Learned estimates of DFT results for real and hypothetical materials.

Calculations on monoclinic SrGa$_{2}$Ge$_{3}$ in C2/c with ML-DFT (r2SCAN) yield an estimated E$_{g}$ of 0.00 eV.
With an ML model of a dielectric-dependent hybrid+SOC, we obtain for a β-Al$_{1.5}$In$_{0.25}$Ga$_{0.25}$O$_{3}$/β-Al$_{0.5}$In$_{0.25}$Ga$_{1.25}$O$_{3}$ heterostructure, ($\bar{2}$01) orientation, at the in-plane lattice constant of β-Al$_{0.25}$Ga$_{1.75}$O$_{3}$ (remark: this method failed a lab check) a conduction band offset ΔE$_{c}$ (positive if lower in β-Al$_{1.5}$In$_{0.25}$Ga$_{0.25}$O$_{3}$) of -0.73 eV.
Calculations on a Ga$_{0.9375}$In$_{0.0625}$Sb/In$_{0.875}$Ga$_{0.125}$As$_{0.5625}$P$_{0.4375}$ heterostructure, (110) orientation, at the in-plane lattice constant of CdS$_{0.5625}$Te$_{0.4375}$ with ML-HSE06+SOC (remark: this method failed a lab check) yield a valence band offset ΔE$_{v}$ (positive if lower in In$_{0.875}$Ga$_{0.125}$As$_{0.5625}$P$_{0.4375}$) of 0.71 eV.
Calculations on orthorhombic La$_{3}$Au$_{4}$Ga$_{4}$(100) in Immm with an ML model of the study of adsorption in HSE06 (starting from r2SCAN's structures) yield an E$_{ad}$ of H using HSE06 of -0.53 eV.
Calculations on trigonal Ti$_{3}$P$_{2}$ in P$\bar{3}$m1 with ML-DFT (r2SCAN) yield a formation energy of -1.20 eV per atom.
With ML-r2SCANh, we obtain for triclinic Mg$_{2}$GeO$_{4}$ in P$\bar{1}$ (remark: without LO-TO splitting) an ω$_{max}$(Γ) of 842 1/cm.
Calculations on cubic KCaNd$_{3}$Ti$_{6}$Te$_{12}$ in Pm$\bar{3}$m with ML-r2SCANh (remark: 4f levels left out) yield an estimated E$_{g}$ of 0.22 eV.
With ML-r2SCAN+rVV10, we obtain for orthorhombic Rb$_{2}$KAgCl$_{4}$ in Cmcm a formation energy of -1.86 eV per atom.